ML estimates for real and hypothetical materials (not calculations)

We ran ML-DFT-r2SCAN on amorphous SiO2/HfO2 with a mixed-oxide dipole layer (50% Ce, 50% Te) (remark: a learned potential made the glass; this method failed a lab check; the HfO2 is largely crystalline) and found that its threshold voltage shift ΔVth is -0.630 V.
When amorphous SiO2/HfO2 with an oxide layer of 75% Tc and 25% Lu is calculated with ML-DFT-r2SCAN (remark: a learned potential made the glass; this method failed a lab check; the HfO2 is largely crystalline), the threshold voltage shift ΔVth is -0.190 V.
We ran ML-DFT-r2SCAN on amorphous SiO2/HfO2 with a mixed-oxide dipole layer (75% Sc, 25% Te) (remark: a learned potential made the glass; this method failed a lab check; the HfO2 is largely crystalline) and found that its threshold voltage shift ΔVth is -0.282 V.
We ran ML-DFT-r2SCAN on amorphous SiO2/HfO2 with a dipole layer of Sc oxide (3.6×10¹⁴ cations/cm²) (remark: a learned potential made the glass; this method failed a lab check; the HfO2 is largely crystalline) and found that its threshold voltage shift ΔVth is -0.118 V.
When amorphous SiO2/HfO2 with a mixed-oxide dipole layer (75% Zr, 25% Te) is calculated with ML-DFT-r2SCAN (remark: a learned potential made the glass; this method failed a lab check; the HfO2 is largely crystalline), the threshold voltage shift ΔVth is -0.308 V.
When amorphous SiO2/HfO2 with a mixed-oxide dipole layer (50% In, 50% Te) is calculated with ML-DFT-r2SCAN (remark: a learned potential made the glass; this method failed a lab check; the HfO2 is largely crystalline), the threshold voltage shift ΔVth is -0.430 V.
We ran ML-DFT-r2SCAN on amorphous SiO2/HfO2 with a mixed-oxide dipole layer (75% La, 25% Na) (remark: a learned potential made the glass; this method failed a lab check; the HfO2 is largely crystalline) and found that its threshold voltage shift ΔVth is -0.968 V.
We ran ML-DFT-r2SCAN on amorphous SiO2/HfO2 with a mixed-oxide dipole layer (50% Sm, 50% Pm) (remark: a learned potential made the glass; this method failed a lab check; the HfO2 is largely crystalline) and found that its threshold voltage shift ΔVth is -0.532 V.
We ran ML-DFT-r2SCAN on amorphous SiO2/HfO2 with an oxide layer of 75% Dy and 25% Sr (remark: a learned potential made the glass; this method failed a lab check; the HfO2 is largely crystalline) and found that its threshold voltage shift ΔVth is -0.622 V.
When amorphous SiO2/HfO2 with an oxide layer of 50% Ba and 50% Rb is calculated with ML-DFT-r2SCAN (remark: a learned potential made the glass; this method failed a lab check; the HfO2 is largely crystalline), the threshold voltage shift ΔVth is -1.798 V.
When amorphous SiO2/HfO2 with an oxide layer of Tb, at 10.9×10¹⁴ cations/cm² is calculated with ML-DFT-r2SCAN (remark: a learned potential made the glass; this method failed a lab check; the HfO2 is largely crystalline), the threshold voltage shift ΔVth is -0.410 V.
We ran ML-DFT-r2SCAN on amorphous SiO2/HfO2 with an oxide layer of 75% La and 25% Tl (remark: a learned potential made the glass; this method failed a lab check; the HfO2 is largely crystalline) and found that its threshold voltage shift ΔVth is -0.785 V.
We ran ML-DFT-r2SCAN on amorphous SiO2/HfO2 with a mixed-oxide dipole layer (75% Ta, 25% Ag) (remark: a learned potential made the glass; this method failed a lab check; the HfO2 is largely crystalline) and found that its threshold voltage shift ΔVth is -0.496 V.
We ran ML-DFT-r2SCAN on amorphous SiO2/HfO2 with a mixed-oxide dipole layer (75% Al, 25% P) (remark: a learned potential made the glass; this method failed a lab check; the HfO2 is largely crystalline) and found that its threshold voltage shift ΔVth is 0.055 V.
We ran ML-DFT-r2SCAN on amorphous SiO2/HfO2 with a mixed-oxide dipole layer (75% Tb, 25% Sm) (remark: a learned potential made the glass; this method failed a lab check; the HfO2 is largely crystalline) and found that its threshold voltage shift ΔVth is -0.436 V.
When amorphous SiO2/HfO2 with a mixed-oxide dipole layer (50% Pr, 50% Lu) is calculated with ML-DFT-r2SCAN (remark: a learned potential made the glass; this method failed a lab check; the HfO2 is largely crystalline), the threshold voltage shift ΔVth is -0.434 V.